Machine-learning estimates, not calculations

α-quartz silica, F–S defect pair (F_i–S_O) by ML-HSE06 (remark: shallow levels aren't counted) -> (+3/+2) defect level below the bottom of the conduction band 7.66 eV
diamond cubic Si (Fd-3m), Ga on Si's site next to interstitial vanadium (V, which isn't a vacancy) by ML-HSE06 (remark: shallow levels aren't counted) -> (+1/0) defect level above the top of the valence band 0.88 eV
zinc-blende indium phosphide (F-43m), pair made of a vanadium interstitial defect and Y on the In site by surrogate HSE06 -> pair binding energy (isolated defects minus complex) for Y_In⁰ + vanadium_i⁺² -> (Y_In–vanadium_i)⁺² 0.21 eV
bixbyite indium oxide, F–Ba defect pair (F_O–Ba_In) by ML-estimated HSE06 -> pair binding energy (isolated defects minus complex) for Ba_In⁻¹ + F_O⁺¹ -> (Ba_In–F_O)⁰ 0.83 eV
ceria (CeO2), Ni–Cu defect pair (Ni_i–Cu_i) by estimated HSE06 (remark: shallow levels aren't counted) -> (+2/+1) defect level above the top of the valence band 2.32 eV
Si2N2O (Cmc21), F on N's site next to Lu on Si's site by ML-estimated HSE06 (remark: shallow levels aren't counted) -> (−1/−3) defect level above the top of the valence band 5.95 eV
α-Al2O3 (R-3c), Sn on Al's site next to interstitial H by ML-HSE06 -> pair binding energy (isolated defects minus complex) for neutral defects 2.77 eV
monoclinic hafnium oxide, migration of the N interstitial, +3 charge state by surrogate HSE06 -> migration barrier 1.96 eV